Estimated by a model fitted to DFT

ML-estimated DFT (r2SCAN) run on 3C-carborundum in F-43m, #216, interstitial Be (Be_i) diffusion, q=0 finished: migration barrier = 2.24 eV
estimated DFT (r2SCAN) run on Al2O3 in C2/m, Y migration by the interstitial mechanism, θ-phase, charge +3 finished: migration barrier = 1.32 eV
ML-estimated DFT (r2SCAN) run on tetragonal zirconium oxide in P4_2/nmc, #137, interstitial Co (Co_i) diffusion, q=+1 finished: migration barrier = 2 eV
estimated DFT (r2SCAN) run on diamond-cubic elemental silicon in Fd-3m, #227, Cu–vacancy pair moving on the Si sublattice, q=+1 finished: migration barrier = 1.07 eV
estimated DFT (r2SCAN) run on zincblende gallium(III) arsenide in F-43m, #216, interstitial Pd (Pd_i) diffusion, q=+1 finished: migration barrier = 0.26 eV
surrogate hybrid DFT (HSE06) run on zincblende aluminium arsenide in F-43m, #216, interstitial Sb (Sb_i) diffusion, q=-1 finished: migration barrier = 1.06 eV